Estimated by a model fitted to DFT

crystal & theory & ideal work of separation [J/m2] \\
\hline
film of cubic BaF2(110) on tetragonal SrHBr(001) & ML-predicted r2SCAN+rVV10 & 0.23 \\